Estimates, from a fitted model

Columns: ML-estimated total thermal conductivity [W/(m K)]; ML-estimated highest phonon frequency [cm⁻¹]
Fe2Cs2As2O9 = 2.7 940
HgSnS2 = 1.7 314
CuAs2 (P21/c) = 10 271
CuCo0.23Sn1.77S4 = 1.2 359
Bi4Pt3Hf3 = 1.9 188
Rh2MnS4 = 5.2 377
FeMgK2F7 (Imma) = 3.0 586
MnFPd3 = 25 280
SnK2As2 = 1.3 247
Sn3In3I = 10 168
NiSr2I2Cl4 = 0.8 303
W2YCsO8 = 2.5 926
CeS2SbO (P4/nmm) = 1.0 466
AgLiS = 1.2 307
Cs2Sn0.3Si0.7As2 = 0.71 469
Ca3B4H12S3 = 3.6 2338